{"formula": "(11-2) La3Y13O24 surface", "sg": "C2, No. 5", "case": "from the bulk band edges", "xc": "ML-r2SCAN meta-GGA", "E_vac − E_VBM [eV]": 5.68}